orthorhombic CrCoAuGe in #47 was studied in ML-r²SCAN, where its ε2 at 0.5 eV excluding the intraband (Drude) term equals 35.8.

orthorhombic MnFeIn2O6 in #73 was studied in ML-r2SCAN+U, where its ωLO,max at Γ equals 678 cm^-1.

non-crystalline Mg53C47 (density 2.343 g/cm³) was studied in ML-r2SCAN+rVV10 (remark: a learned potential made the glass), where its mean bond length ⟨d⟩ equals 2.196 Å.

monoclinic HoRuAl11 in #12 was studied in ML-r²SCAN, where its hydrostatic bulk modulus equals 101 GPa.

tetragonal Ti2CoZn in #123 was studied in ML-r²SCAN, where its ε2 at 0.5 eV excluding the intraband (Drude) term equals 42.9.

triclinic Gd13Sc3O24 in #1 was studied in ML-r²SCAN, where its band gap Eg neglecting spin-orbit coupling (r2SCAN) equals 4.06 eV.

h-terbium indate was studied in ML-r²SCAN, where its maximum longitudinal g coefficient equals 3 mV m/N.

Within ML-r²SCAN, hexagonal Ti6MgAl in #187 is found to have a minimum unscreened ħω_p over polarizations of 1.60 eV.

Within ML-r²SCAN, monoclinic Sc2Zn7Al in #6 is found to have a L* of 78.4.

Within ML-r2SCAN+rVV10 with HSE06 band edges, a F substitutional on Se in trigonal ordered ZnTe0.5Se0.5 in #156 (in the growth that favours it most) (remark: further charges may be stable) is found to have a formation energy in the +1 charge state with the Fermi level at the valence band maximum of 0.67 eV.

tetragonal FeVW4 in #123 was studied in ML-r²SCAN, where its L* equals 79.9.

Within ML-r²SCAN, Na2YPuS4 in P2/m is found to have an estimated direct gap Eg^dir of 0.78 eV.

Within ML-r2SCAN+U, hexagonal Ca4Mn3O3(AlO3)3(CO3) in #173 is found to have a second-order elastic constant C13 of 72 GPa.

Mg3Ta3Ru2Rh4 in R-3 was studied in ML-r²SCAN, where its ε2 at 5 eV excluding the intraband (Drude) term equals 12.1.

Within ML-r2SCAN shifted to the HSE06 gap, monoclinic Ca2OBrF in #12 is found to have a birefringence Δn at long wavelengths of 0.036.

monoclinic Mg4ZnTeP2O13 in #12 was studied in ML-r²SCAN, where its energy separation to the next conduction band equals 1.01 eV.